Machine-learning estimates, not calculations

Q: What does ML-predicted r²SCAN+rVV10 give for Pb(111) [Fm$\bar{3}$m]/KDyS$_{2}$(10$\bar{1}$1) [R$\bar{3}$m] (remark: this method failed a lab check: work of separation)?
A: The separation work is 0.45 J/m^2.

Task: estimate the ML-predicted r²SCAN+rVV10 result for Im-3 IrP3(100) on P4/nmm PrOCl(001).
Answer: separation work 0.34 J/m^2

Task: estimate the ML-predicted r²SCAN+rVV10 result for Hf(0001) [P6$_{3}$/mmc]/Bi$_{2}$MgO$_{6}$(101) [P4$_{2}$/mnm] (remark: this method failed a lab check: work of separation).
Answer: separation work 8.84 J/m^2

Q: What does ML-predicted r²SCAN+rVV10 give for V$_{3}$B$_{4}$(001) [Immm]/NiSi(111) [Pnma]?
A: The separation work is 4.5 J/m^2.

Q: What does ML-predicted r²SCAN+rVV10 give for BaMg$_{2}$Sb$_{2}$(0001) [P$\bar{3}$m1]/RuGa$_{2}$(001) [Fddd]?
A: The separation work is 1.64 J/m^2.

Q: What does ML-predicted r²SCAN+rVV10 give for La(0001) [P6$_{3}$/mmc]/Na$_{3}$OCl(110) [Pm$\bar{3}$m] (remark: this method failed a lab check: work of separation)?
A: The separation work is 1.02 J/m^2.

Task: estimate the ML-predicted r²SCAN+rVV10 result for BaMoO$_{3}$(111) [Pm$\bar{3}$m]/Hf$_{3}$AlN(001) [Cmcm].
Answer: separation work 2.66 J/m^2

Task: estimate the ML-predicted r²SCAN+rVV10 result for Pd(111) bonded to Na$_{2}$O(110) (antifluorite type) (remark: this method failed a lab check: a work of adhesion's change between two substrates).
Answer: ideal work of separation (W$_{sep}$) 1.24 J/m^2

Task: estimate the ML-predicted r²SCAN+rVV10 result for Ti$_{2}$AlN(0001) [P6$_{3}$/mmc]/Cu$_{3}$Sn(100) [Pmmn].
Answer: separation work 3.88 J/m^2

Task: estimate the ML-predicted r²SCAN+rVV10 result for Na(110) bonded to ZrSi(210) (FeB type) (remark: this method has passed no lab check, and failed one on pairs that react).
Answer: ideal work of separation (W$_{sep}$) 1.06 J/m^2

Task: estimate the ML-predicted r²SCAN+rVV10 result for YSe(100) [Fm$\bar{3}$m]/VB(010) [Cmcm].
Answer: separation work 1.88 J/m^2

Q: What does ML-predicted r²SCAN+rVV10 give for Nb(110) [Im$\bar{3}$m]/LuNbO$_{4}$(110) [C2/c] (remark: this method failed a lab check: work of separation)?
A: The separation work is 1.58 J/m^2.

Q: What does ML-predicted r²SCAN+rVV10 give for P63/mmc Hf(10-11) on Cmcm Pd3S(001)?
A: The separation work is 4.27 J/m^2.

Q: What does ML-predicted r²SCAN+rVV10 give for P63/mmc LiO(0001) on P-3m1 BaMg2P2(10-11)?
A: The separation work is 0.98 J/m^2.

Q: What does ML-predicted r²SCAN+rVV10 give for BaPd(010) [Cmcm]/KCl(100) [Fm$\bar{3}$m] (remark: this method failed a lab check: work of separation)?
A: The separation work is 0.47 J/m^2.

Task: estimate the ML-predicted r²SCAN+rVV10 result for W$_{5}$Si$_{3}$(101) [I4/mcm]/SiO$_{2}$(10$\bar{1}$0) [P3$_{2}$21] (remark: this method failed a lab check: work of separation).
Answer: separation work 2.92 J/m^2

Q: What does ML-predicted r²SCAN+rVV10 give for I4/mcm Hf2Ge(211) on P-6m2 TaN(10-11)?
A: The separation work is 3.69 J/m^2.

Task: estimate the ML-predicted r²SCAN+rVV10 result for WC(10$\bar{1}$0) [P$\bar{6}$m2]/TiAl(101) [P4/mmm].
Answer: separation work 4.64 J/m^2

Task: estimate the ML-predicted r²SCAN+rVV10 result for CaI$_{2}$(0001) [P$\bar{3}$m1]/AlTaO$_{4}$(001) [Pbcn].
Answer: separation work 0.24 J/m^2

Q: What does ML-predicted r²SCAN+rVV10 give for Ti$_{2}$AlC(0001) [P6$_{3}$/mmc]/BaCl$_{2}$(001) [Pnma] (remark: this method failed a lab check: work of separation)?
A: The separation work is 0.96 J/m^2.

Q: What does ML-predicted r²SCAN+rVV10 give for TaB$_{2}$(0001) [P6/mmm]/Y$_{5}$Ge$_{3}$(10$\bar{1}$0) [P6$_{3}$/mcm]?
A: The separation work is 3.59 J/m^2.

Q: What does ML-predicted r²SCAN+rVV10 give for Pm-3m RuAl(100) on Fm-3m Al(111)?
A: The separation work is 6.03 J/m^2.

Task: estimate the ML-predicted r²SCAN+rVV10 result for TiB$_{2}$(10$\bar{1}$1) [P6/mmm]/PdCoO$_{2}$(0001) [R$\bar{3}$m].
Answer: separation work 4.84 J/m^2

Task: estimate the ML-predicted r²SCAN+rVV10 result for ScTe(10$\bar{1}$1) [P6$_{3}$/mmc]/NbRu(110) [P4/mmm].
Answer: separation work 2.92 J/m^2

Task: estimate the ML-predicted r²SCAN+rVV10 result for Cu$_{2}$SnS$_{3}$(010) [Cc]/BeTe(110) [F$\bar{4}$3m].
Answer: separation work 1.33 J/m^2

Q: What does ML-predicted r²SCAN+rVV10 give for NbGa$_{3}$(001) [I4/mmm]/NiSi(011) [Pnma]?
A: The separation work is 2.95 J/m^2.

Task: estimate the ML-predicted r²SCAN+rVV10 result for P63/mmc InGaO3(11-20) on Pnma SrHfO3(010).
Answer: separation work 2.14 J/m^2

Q: What does ML-predicted r²SCAN+rVV10 give for RhTe(10$\bar{1}$0) [P6$_{3}$/mmc]/GaAs(110) [F$\bar{4}$3m] (remark: this method failed a lab check: work of separation)?
A: The separation work is 1.11 J/m^2.

Q: What does ML-predicted r²SCAN+rVV10 give for Fm-3m Pd(111) on P42/mnm TiO2(101) (remark: this method failed a lab check: work of separation)?
A: The separation work is 1.38 J/m^2.

Task: estimate the ML-predicted r²SCAN+rVV10 result for Cd(0001) bonded to TiSi$_{2}$(001) (C49 structure) (remark: this method has passed no lab check, and failed one on pairs that react).
Answer: ideal work of separation (W$_{sep}$) 1.29 J/m^2

Q: What does ML-predicted r²SCAN+rVV10 give for AuZn(110) [Pm$\bar{3}$m]/Ca$_{4}$As$_{2}$O(001) [I4/mmm] (remark: this method failed a lab check: work of separation)?
A: The separation work is 1.25 J/m^2.

Q: What does ML-predicted r²SCAN+rVV10 give for Im-3m Mo(100) on Pm-3m Pd3Sn(100)?
A: The separation work is 4.28 J/m^2.